According to ML-r²SCAN, the (001) surface of Hf5Te3 (I4/mcm) has a workfunction of 3.68 eV.
According to ML-r²SCAN, monoclinic Zn<sub>2</sub>V<sub>4</sub>Cs<sub>2</sub>Te<sub>4</sub>O<sub>3</sub> (C2) has a formation energy per atom of -1.35 eV atom⁻¹.
At the ML-r2SCAN+rVV10 level, amorphous P<sub>11.5</sub>Al<sub>9.6</sub>La<sub>8.1</sub>Mg<sub>7.8</sub>O<sub>63</sub> (remark: a learned potential made the glass) shows a mass density ρ<sub>m</sub> of 3.83 g/cm3.
At the ML-r²SCAN level, a (011)-oriented surface of monoclinic Ga<sub>3</sub>PTe<sub>3</sub> (Pc) shows a surface energy per unit area of 0.41 J m-2.
At the ML-r2SCAN+rVV10 level, orthorhombic CdSe (cadmium selenide) (Pnnm) shows a bulk elastic modulus of 43.9 GPa.
At the ML-r²SCAN level, HfIr4Zn2Ga (P4/mmm) shows a shear modulus μ of 103 GPa.
At the ML-r2SCAN+rVV10 level, amorphous silicon-oxygen (93 at.% Si and 7 at.% O, density 2.232 g/cm³) (remark: a learned potential made the glass) shows a modulus of elasticity in tension of 109 GPa.
At the ML-r²SCAN level, tetragonal Ga<sub>6</sub>CoSc (P4/mmm) shows an electron-phonon resistivity at 300 K of 21.8 μΩ·cm.
At the ML-r2SCAN with HSE06's shift level, amorphous Si<sub>25.5</sub>Y<sub>6.3</sub>K<sub>5.2</sub>O<sub>63</sub> (remark: a learned potential made the glass; this method failed a lab check) shows a predicted Tauc optical gap of 6.52 eV.
According to ML-DD-RSH-CAM, Ni on Ag's site in Ag2FeGeSe4 (Pmn21) (remark: further charges may be stable) has an acceptor level (0/−) above E<sub>v</sub> of 2.26 eV.
According to ML-r²SCAN, tetragonal Pd<sub>7</sub>MgAs<sub>2</sub> (I4/mmm) has a bulk elastic modulus of 147 GPa.
According to ML-r²SCAN, the interface between crystalline OsTa and a-HfO<sub>2</sub> (remark: a learned potential made the glass) has an ideal work of separation with unrelaxed surfaces of 3.67 J m-2.
According to ML-r2SCAN+rVV10 with HSE06 band edges, the tin(100)/phosphorene monolayer contact (remark: this method failed a lab check) has an n-type SBH of 0.45 eV.
According to ML-r2SCAN+rVV10, trigonal Bi<sub>12</sub>S<sub>3</sub>N<sub>12</sub>O (P321) has a predicted E<sub>g</sub> of 0.58 eV.
According to ML-r2SCAN+rVV10, trigonal SnSeO (P3m1) has a lattice contribution to the thermal conductivity at 300 K (directional average, single isotope per element, r2SCAN + BTE) of 13.3 W/(m·K).
At the ML-r²SCAN level, a (101)-oriented surface of triclinic Mg<sub>3</sub>HgAg<sub>2</sub>Tl<sub>2</sub>As<sub>4</sub>Se<sub>12</sub> (P1) shows a surface energy per unit area of 0.27 J m-2.
According to ML-HSE06, orthorhombic PbCs<sub>2</sub>O<sub>3</sub> (Cmcm) has an optical dielectric constant of 3.47.
According to ML-r2SCAN+U, trigonal CoCaBaF<sub>6</sub> (P-31c) has an average electron effective mass of 46 m0.
According to ML-r2SCAN+rVV10, amorphous C68Te12H12N8 at 1.980 g/cm³ (remark: a learned potential made the glass) has a modulus of elasticity in tension of 118 GPa.
According to an ML model of the study of adsorption in HSE06 (starting from r2SCAN+rVV10's structures), a (130)-oriented surface of orthorhombic Ge<sub>5</sub>Te<sub>4</sub>O (Imm2) has an adsorption energy E<sub>ads</sub> of O at the HSE06 level of 1.31 eV.
According to ML-r2SCAN+rVV10, a (110)-oriented surface of orthorhombic Sc<sub>6</sub>AgS<sub>4</sub> (Cmcm) has a surface energy per unit area of 1.26 J m-2.
At the ML-r²SCAN level, Sc3MnO (Pm-3m) shows a bulk elastic modulus of 95 GPa.
At the ML-r²SCAN level, Zr2Rh on AlGaN2(10-10) shows an interface energy of -0.70 J m-2.
At the ML-r²SCAN level, triclinic Mg<sub>8</sub>OsSi<sub>7</sub>As<sub>12</sub>P<sub>4</sub> (P1) shows a formation energy per atom of -0.37 eV atom⁻¹.